Estimates for ideal, clean interfaces

crystal & method & remark & work of separation [J/m²] \\
\hline
cubic Al(111)/hexagonal ZrNi$_{3}$(0001) junction & estimated r²SCAN+rVV10 & - & 3.6 \\
P4/mbm V3B2(110) on I4/mmm MoSi2(110) & estimated r²SCAN+rVV10 & - & 4.8 \\
cubic Ca(111)/monoclinic TiO(20$\bar{1}$) junction & estimated r²SCAN+rVV10 & - & 1.5 \\
hexagonal Al$_{5}$C$_{3}$N(0001)/orthorhombic Ta$_{3}$N$_{5}$(110) junction & estimated r²SCAN+rVV10 & - & 1.6 \\
cubic Li$_{2}$S(111)/cubic C(110) junction & estimated r²SCAN+rVV10 & - & 0.6 \\
tetragonal TaMoN(001)/trigonal IrGe$_{4}$(10$\bar{1}$0) junction & estimated r²SCAN+rVV10 & - & 1.5 \\
orthorhombic YSi(001)/hexagonal NbB$_{2}$(10$\bar{1}$1) junction & estimated r²SCAN+rVV10 & - & 2 \\
P63/mmc Ti2AlC(0001) on Imm2 SrSi6N8(010) & estimated r²SCAN+rVV10 & this method failed a lab check: work of separation & 3.6 \\
cubic NdHg(111)/cubic TbNiSb(100) junction & estimated r²SCAN+rVV10 & this method failed a lab check: work of separation & 2.3 \\
cubic NbC(100)/rhombohedral RbLuSe$_{2}$(11$\bar{2}$0) junction & estimated r²SCAN+rVV10 & this method failed a lab check: work of separation & 0.6 \\
Cmcm ZrGe2(010) on I41/a SrZnF4(001) & estimated r²SCAN+rVV10 & this method failed a lab check: work of separation & 1.2 \\
cubic HfMo$_{2}$(111)/orthorhombic Ti$_{6}$Ge$_{5}$(110) junction & estimated r²SCAN+rVV10 & - & 4.5 \\
trigonal SiTe$_{2}$(10$\bar{1}$0)/hexagonal Nb$_{2}$GaC(0001) junction & estimated r²SCAN+rVV10 & - & 3 \\
trigonal CaMg$_{2}$Bi$_{2}$(0001)/cubic Ge(111) junction & estimated r²SCAN+rVV10 & - & 1.2 \\
rhombohedral Ti$_{2}$O$_{3}$(11$\bar{2}$0)/hexagonal PrBr$_{3}$(11$\bar{2}$0) junction & estimated r²SCAN+rVV10 & this method failed a lab check: work of separation & 0.5 \\
Fm-3m Yb(100) on Im-3m Mo(100) & estimated r²SCAN+rVV10 & - & 2.4 \\
tetragonal Mo$_{2}$N(101)/cubic RbF(100) junction & estimated r²SCAN+rVV10 & this method failed a lab check: work of separation & 0.8 \\
cubic Cu(110)/cubic Bi$_{2}$Ir$_{2}$O$_{7}$(100) junction & estimated r²SCAN+rVV10 & - & 2.1 \\
hexagonal TiSe(10$\bar{1}$0)/tetragonal Ba$_{2}$Nb$_{5}$O$_{9}$(001) junction & estimated r²SCAN+rVV10 & - & 0.8 \\
Pt(111)/AlF$_{3}$(11$\bar{2}$0) (rhombohedral trifluoride type) interface & estimated r²SCAN+rVV10 & this method failed a lab check: a work of adhesion's change between two substrates & 0.3 \\
Pm-3m SrHg(100) on P4/nmm AgLaOS(102) & estimated r²SCAN+rVV10 & this method failed a lab check: work of separation & 1.4 \\
Pm-3m ScPd3(100) on P-3m1 Nd2O2Se(01-11) & estimated r²SCAN+rVV10 & this method failed a lab check: work of separation & 1.5 \\
4H SiC(10$\bar{1}$0)/cubic Cu$_{2}$O(111) junction & estimated r²SCAN+rVV10 & - & 2.7 \\
cubic ThP(100)/tetragonal BaZrN$_{2}$(001) junction & estimated r²SCAN+rVV10 & this method failed a lab check: work of separation & 1.5 \\